Machine-learning estimates for possibly hypothetical materials

Compound  Symmetry  Functional  √⟨v_F²⟩ [×10⁵ m/s]
Sb2PdO4  I4/mmm  ML-r²SCAN  3.7